Machine-learning estimates, not calculations

surrogate r²SCAN+rVV10 run on Pbam Bi2Al4O9(010) on P-62m CaP(10-10) finished: work of separation = 1.5 J m⁻²